Throughout this document, values are a machine-learned model's estimates of what the named functional would produce, not calculations or measurements. Some random noise has been added.

Based on surrogate r2SCAN+rVV10, the work of separation (relaxed, with the impurity staying on whichever surface gives the lower energy) for TiAl(101) on fluorite-type NiSi2(111) with P at 2/3 monolayer coverage where the two meet (remark: this method has passed no lab check, and failed one on pairs that react) is estimated at 1.49 J/m2.
Applied to the interface between Au(001) and rutile-type OsO2(110) containing a sheet density of 7.5e14 S atoms per cm² (remark: not checked against measurements), surrogate r2SCAN gives the work of separation (relaxed separated slabs minus the joined interface, per unit area, with the impurity on its preferred side) as 0.58 J/m².
For Bi(0001) bonded to fluorite-type CoSi2(111) with 4.9 atoms/nm² of Ti in between (remark: this method has passed no lab check, and failed one on pairs that react), surrogate r2SCAN+rVV10 gives the relaxed work of separation (impurity left on the energetically preferred surface) as about 1.80 J/m².
The value we adopt for the surrogate r2SCAN interfacial work of separation (both surfaces relaxed, impurity retained by the one that binds it more strongly) of CuAu(101) in contact with Hf-ended HfB2(0001) (aluminium diboride structure) across an interface containing N impurities at 1.2e15 cm⁻² (remark: not checked against measurements) is 1.0 J/m².
Surrogate r2SCAN puts the relaxed separation energy per unit area for In(101) in contact with Nb-ended aluminium diboride-type NbB2(0001) across an interface containing 5.3 H atoms per square nanometre (remark: not checked against measurements) at 1.91 J/m2.
